Machine-learning estimates, not calculations

| Crystal | Theory | Remark | Separation work [J/m2] |
|---|---|---|---|
| cubic Ti2C(100)/cubic ZnTe(100) interface | ML-r2SCAN+rVV10 | this method failed a lab check: work of separation | 1.56 |
| tetragonal MgSiAs2(110)/orthorhombic LaAsTe(001) interface | ML-r2SCAN+rVV10 | - | 0.72 |
| tetragonal IrO2(101)/trigonal Ni2In3(10-10) interface | ML-r2SCAN+rVV10 | - | 2.45 |
| tetragonal Pa(110)/tetragonal Cr5B3(001) interface | ML-r2SCAN+rVV10 | - | 5.08 |